{"formula": "La2Cu2O5", "sg": "Cmcm, no. 63", "xc": "ML-r²SCAN", "effective mass of holes [m_0]": 1.29}
{"formula": "SrAl2Ge2O8", "sg": "P2/m, no. 10", "xc": "ML-r²SCAN", "effective mass of holes [m_0]": 8.4}
{"formula": "Cs2Cd2Si2Ge2O11", "sg": "P2_1/m, no. 11", "xc": "ML-r²SCAN", "effective mass of holes [m_0]": 9.4}
{"formula": "Na3Ca2NpS6", "sg": "C2/m, no. 12", "xc": "ML-r²SCAN", "effective mass of holes [m_0]": 8.8}
{"formula": "K2NaP", "sg": "Cmcm, no. 63", "xc": "ML-r²SCAN+rVV10", "effective mass of holes [m_0]": 3.2}
{"formula": "Ba2CaS3", "sg": "P-3m1, no. 164", "xc": "ML-r²SCAN+rVV10", "effective mass of holes [m_0]": 1.01}
{"formula": "NaLiBr3", "sg": "C2/m, no. 12", "xc": "ML-r²SCAN+rVV10", "effective mass of holes [m_0]": 2.31}
{"formula": "BeSiS3", "sg": "I-42d, no. 122", "xc": "ML-r²SCAN+rVV10", "effective mass of holes [m_0]": 1.07}
{"formula": "Rb2CaCdSb2", "sg": "Pmc2_1, no. 26", "xc": "ML-r²SCAN+rVV10", "effective mass of holes [m_0]": 0.65}
{"formula": "Li3InH6", "sg": "P2_1/c, no. 14", "xc": "ML-r²SCAN", "effective mass of holes [m_0]": 1.02}
{"formula": "KBiO3", "sg": "R-3c, no. 167", "xc": "ML-r²SCAN", "effective mass of holes [m_0]": 5.2}
{"formula": "Yb2Mn3(TeO3)4Cl4", "sg": "P-1, no. 2", "xc": "ML-r²SCAN+rVV10", "effective mass of holes [m_0]": 15.4}
{"formula": "TlHgAlF6", "sg": "Imma, no. 74", "xc": "ML-r²SCAN", "effective mass of holes [m_0]": 6.2}
{"formula": "Rb2CdSiSe2S2", "sg": "C2, no. 5", "xc": "ML-r²SCAN+rVV10, averaged at 300 K", "direction-averaged hole mass [m_0]": 1.62}
{"formula": "GeSi2O2", "sg": "C2", "xc": "ML-r²SCAN", "effective mass of holes [m_0]": 0.55}
{"formula": "ZnAl(O2)F5", "sg": "Imma, no. 74", "xc": "ML-r²SCAN+U", "effective mass of holes [m_0]": 13.4}
{"formula": "Y3Ga5SnS14", "sg": "P321, no. 150", "xc": "ML-r²SCAN", "effective mass of holes [m_0]": 2.49}
{"formula": "PuTiSb6Te20MoO41", "sg": "Pm", "xc": "ML-r²SCAN", "effective mass of holes [m_0]": 11.4}
{"formula": "PbGa2O5", "sg": "Cmcm", "xc": "ML-r²SCAN", "effective mass of holes [m_0]": 1.72}
{"formula": "Pa2MnV4Cl15", "sg": "Fmm2, no. 42", "xc": "ML-r²SCAN+U+rVV10", "effective mass of holes [m_0]": 20.1}
{"formula": "LaScZrO5", "sg": "C2/c, no. 15", "xc": "ML-r²SCAN", "effective mass of holes [m_0]": 2.37}
{"formula": "NaCaPuF6", "sg": "P3", "xc": "ML-r²SCAN+U", "effective mass of holes [m_0]": 48}
{"formula": "Mg2Al5TlGeO12", "sg": "P1, no. 1", "xc": "ML-r²SCAN", "effective mass of holes [m_0]": 6.5}
{"formula": "BaLaFeMoO6", "sg": "C2, no. 5", "xc": "ML-r²SCAN+U", "effective mass of holes [m_0]": 3.4}